Learned estimates of DFT results for real and hypothetical materials:

Ti2Si2Pt (space group Cmcm), (100) surface by ML-r2SCAN+rVV10 -> work function 4.42 eV